| Formula | Symmetry | Theory | Resistivity ρ at 300 K [μΩ-cm] |
|---|---|---|---|
| ordered Sr0.375Ca0.625 | #99 | ML-r2SCAN | 18.3 |